Machine-learning estimates, not calculations

ML-predicted r²SCAN+rVV10 gives a Sr(001) coating on Pb-terminated tetragonal perovskite-type PbTiO3(100) (remark: this method failed a lab check: a work of adhesion's change between two substrates) a work of separation of 0.97 J/m².